BaLa2SiO6 (space group #148) | ML-DFT (r2SCAN) | modulus of rigidity: 51 GPa
TaIrB (space group P63mc) | ML-DFT (r2SCAN) | modulus of rigidity: 123 GPa